Output of a DFT surrogate for known or invented materials (not first-principles results).

Na3LaBi2 (Ibam, No. 72), temperature: 300
functional: ML-r2SCAN
mean lattice thermal conductivity with one isotope of each element at 300 K by the Boltzmann equation in r2SCAN: 0.96 W/(m K)

Sb2MgO6 (P4_2/mnm, No. 136)
functional: ML-r2SCAN
mean lattice thermal conductivity with one isotope of each element at 300 K by the Boltzmann equation in r2SCAN: 30.2 W/(m K)

CdZrTa2O8 (P2, No. 3)
functional: ML-r2SCAN
mean lattice thermal conductivity with one isotope of each element at 300 K by the Boltzmann equation in r2SCAN: 4.8 W/(m K)

Fe4Cl3O2F3 (P-3, No. 147), at 300 K
functional: ML-r2SCAN+U
isotopically pure lattice thermal conductivity: 3.18 W/(m K)

Zn2Sb2O7 (Fd-3m, No. 227), at 300 K
functional: ML-r2SCAN
isotopically pure lattice thermal conductivity: 4.1 W/(m K)

lithium aluminum selenide (P-4m2, No. 115)
functional: ML-r2SCAN
mean lattice thermal conductivity with one isotope of each element at 300 K by the Boltzmann equation in r2SCAN: 24.3 W/(m K)

Cu2Ga2Se3Te (C2), at 300 K
functional: ML-r2SCAN
isotopically pure lattice thermal conductivity: 7.7 W/(m K)

NaPd2O3 (R-3m, No. 166)
functional: ML-r2SCAN
mean lattice thermal conductivity with one isotope of each element at 300 K by the Boltzmann equation in r2SCAN: 15.4 W/(m K)

TlIn4As5 (R3m, No. 160), temperature: 300
functional: ML-r2SCAN
mean lattice thermal conductivity with one isotope of each element at 300 K by the Boltzmann equation in r2SCAN: 8.2 W/(m K)

double perovskite La2CoTiO6, at 300 K
functional: ML-r2SCAN+U
isotopically pure lattice thermal conductivity: 4.0 W/(m K)

Be27TeS26 (F-43m)
functional: ML-r2SCAN+rVV10
mean lattice thermal conductivity with one isotope of each element at 300 K by the Boltzmann equation in r2SCAN: 64 W/(m K)

Hf2InGaSe6 (P-3m1, No. 164), at 300 K
functional: ML-r2SCAN+rVV10
isotopically pure lattice thermal conductivity: 1.68 W/(m K)

C7H7BN2O (P2_1/c, No. 14), at 300 K
functional: ML-r2SCAN
isotopically pure lattice thermal conductivity: 1.92 W/(m K)

Ca2(O2)(OH)2 (R-3m, No. 166)
functional: ML-r2SCAN
mean lattice thermal conductivity with one isotope of each element at 300 K by the Boltzmann equation in r2SCAN: 7.7 W/(m K)

Rb3BiO3 (P2_13, No. 198), at 300 K
functional: ML-r2SCAN+rVV10
isotopically pure lattice thermal conductivity: 0.70 W/(m K)

NaV5SnTeS8 (Cm, No. 8), at 300 K
functional: ML-r2SCAN
isotopically pure lattice thermal conductivity: 1.77 W/(m K)

SrMg2Bi2 (P-3m1), temperature: 300
functional: ML-r2SCAN+rVV10
mean lattice thermal conductivity with one isotope of each element at 300 K by the Boltzmann equation in r2SCAN: 6.1 W/(m K)

CaPt3O6 (C2/m), at 300 K
functional: ML-r2SCAN
isotopically pure lattice thermal conductivity: 18.8 W/(m K)

MgHg3Se4 (P-43m)
functional: ML-r2SCAN+rVV10
mean lattice thermal conductivity with one isotope of each element at 300 K by the Boltzmann equation in r2SCAN: 0.45 W/(m K)

RbAgZrSeS2 (P-1, No. 2), at 300 K
functional: ML-r2SCAN
isotopically pure lattice thermal conductivity: 0.99 W/(m K)

Sr3MnO5 (R3, No. 146), at 300 K
functional: ML-r2SCAN+U
isotopically pure lattice thermal conductivity: 2.15 W/(m K)

Be5Sn2Si3N10 (P-4m2), temperature: 300
functional: ML-r2SCAN
mean lattice thermal conductivity with one isotope of each element at 300 K by the Boltzmann equation in r2SCAN: 59 W/(m K)

Sc6(CN2)3N4 (C2/m), temperature: 300
functional: ML-r2SCAN
mean lattice thermal conductivity with one isotope of each element at 300 K by the Boltzmann equation in r2SCAN: 5.9 W/(m K)

Cu2H24C27I2N4 (Cm, No. 8)
functional: ML-r2SCAN+rVV10
mean lattice thermal conductivity with one isotope of each element at 300 K by the Boltzmann equation in r2SCAN: 1.42 W/(m K)